Estimates from a network trained on simulations for known or invented materials (not simulated directly).

ML-r2SCAN+rVV10 gives amorphous Si30Ga10Ge4Se56 (remark: a learned potential made the glass) an average bond distance of 2.354 angstrom. ML-r²SCAN gives monoclinic Al4 As3 Be1 Ca1 P3 Sr1(0 1 0) surface (space group No. 7) (from the bulk band edges) an E_vac − E_CBM of 2.93 eV.